The numbers that follow are not calculations or measurements: all are machine-learned estimates of what the specified method would give. Some random noise has been added.

Within surrogate r2SCAN, the interfacial work of separation for Sn(100)/LaGaO3(120) (orthorhombic perovskite structure) with N at 1.06 monolayer coverage between film and substrate (remark: not checked against measurements) comes to 0.09 J/m².
For a system consisting of the NiAl(110)-on-K-ended KMgF3(001) (cubic perovskite structure) interface carrying 5.3e14 N atoms per square centimetre (remark: this method failed a lab check: a work of adhesion's change between two substrates), the surrogate r2SCAN+rVV10 separation energy per unit area (after relaxation, impurity kept on the side that minimizes the energy) is about 0.7 J/m².
Within surrogate r2SCAN, the work of separation for an interface holding 12.1 atoms/nm² of C between Pb(111) and B-ended TaB2(0001) (aluminium diboride structure) (remark: not checked against measurements) comes to 0.2 J/m².
In the case of Ga(010) in contact with rock salt-type NaF(001) across an interface containing 5.7 atoms/nm² of O (remark: this method failed a lab check: a work of adhesion's change between two substrates), the impurity-modified work of separation from surrogate r2SCAN+rVV10 is about 0.44 J/m2.
The surrogate r2SCAN+rVV10 number for the relaxed work of separation (cost per unit area of detaching the film, with the impurity on the more favourable face) of a layer of Pb(111) on a substrate of CaMoO4(112) (scheelite structure) with F impurities at 1.0e15 cm⁻² sandwiched between them (remark: this method failed a lab check: a work of adhesion's change between two substrates) is about 0.9 J/m².
Density functional theory with surrogate r2SCAN+rVV10 puts the relaxed interfacial work of separation for Li(110) on Mo2C(111) (ζ-Fe2N structure) with 0.58 ML of B between them (remark: this method has passed no lab check, and failed one on pairs that react) at about 3.15 J/m².
The short answer is that the surrogate r2SCAN interfacial work of separation (both surfaces relaxed, impurity retained by the one that binds it more strongly) for Ir(001)/Al2O3(100) (β-gallia structure) with N impurities at 3.1e14 cm⁻² between film and substrate (remark: not checked against measurements) is about 0.06 J/m².
The surrogate r2SCAN value of the relaxed separation work for the Ir(001)-on-IrO2(101) (rutile structure) interface carrying H impurities at 1.2e15 cm⁻² (remark: not checked against measurements) is about 1.4 J/m2.
Estimated relaxed separation work (lower of the values for leaving the impurity on the film or on the substrate) for Sn(100)/TaN(110) (rock salt structure) with N at 4.9 atoms per nm² between film and substrate (remark: this method has passed no lab check, and failed one on pairs that react) (surrogate r2SCAN+rVV10): 0.4 J/m².
The surrogate r2SCAN result for the relaxed separation work (lower of the values for leaving the impurity on the film or on the substrate) of Zr-ended CaZrO3(010) (orthorhombic perovskite structure) coated with Ru(0001), with 7.3e14 H atoms per square centimetre at the boundary (remark: not checked against measurements) is 0.7 J/m2.
The entry for the interface between Ir(001) and Pd2Si(0001) (Fe2P structure) containing 5.5 atoms/nm² of P (remark: this method has passed no lab check, and failed one on pairs that react) records the surrogate r2SCAN+rVV10 work of separation (relaxed separated slabs minus the joined interface, per unit area, with the impurity on its preferred side) as about 2.35 J/m2.
